compound	space group	functional	clamped-ion dielectric permittivity ε(∞)
Mg4ScZn5GaSe12	C2/c	ML-r²SCAN and r²SCAN+rVV10	6.03